# Learned estimates of DFT results for known or invented materials (not calculations)

V3Sb(100) covered by W2C(101) by ML-r2SCAN+rVV10 -> closest atomic contact across the interface 2.03 Å
Fm-3m CaF2(111) on P42/mnm GeO2(110), fit 2 by ML-r2SCAN+rVV10 -> closest atomic contact across the interface 1.84 Å